Estimates, from a fitted model

For each compound: ML-estimated volume per atom [Å³/atom]; ML-estimated thermal conductivity κ [W m⁻¹ K⁻¹]; ML-estimated coefficient of linear thermal expansion [10⁻⁶/K]; ML-estimated melting point [kelvins]; ML-estimated energy of formation [eV/atom]
Ag3K2LaTe4 | 30.9 0.54 21.5 1200 -0.92
Mg2GeS4 [Pnma] | 20.6 2.1 12.0 1400 -1.19
HfSSn | 19.79 22 10.7 1700 -1.12
Ca2MnSe2 | 25.1 3.2 14.1 1700 -1.68
Ar0.6Hg0.4 | 32.3 2.2 37.6 330 -0.02
GaSi | 19.12 10 10.3 710 -0.01
Al2GeLi2Se6 [Fdd2] | 24.0 1.8 11.2 1000 -0.98
Ba2Eu2O17S4Ti2 | 13.95 2.1 10.3 1300 -2.60
ErMg2Pd [Fm-3m] | 21.0 29 17.1 1200 -0.55
EuF4Rb [P32] | 17.38 2.1 18.1 1200 -3.78
F6SSbSe2 | 19.35 0.9 27.7 400 -1.58
K3BiSe2SO8 [Pnma] | 17.21 0.78 26.3 950 -1.56
Cl5H4NO2TeTl10 | 24.3 0.39 25.8 600 -0.69
AsF13H4Sr2 | 11.87 1.1 22.1 580 -2.65
Co3OPd | 11.45 16 12.4 1400 -0.45
AlBBr4H5O3 | 17.38 1.0 29.7 420 -1.33
CoMnPd | 13.63 39 13.8 1500 -0.19
F5H5Li2Ni2O3V2 | 9.29 2.6 19.3 950 -1.90
Y4ZrSi2S9H6 | 17.98 1.7 12.0 1200 -1.31
BaFSeSr [P4/nmm] | 27.1 7.0 21.5 1600 -2.90
Tb2NiSi4O12 | 12.04 3.1 8.1 1800 -3.19
CeFO | 15.42 4.3 14.0 2400 -4.15
GaRbSe2 | 30.2 1.5 23.5 1100 -1.12
NaO12P3Ti2 | 12.63 3.0 7.1 1300 -2.80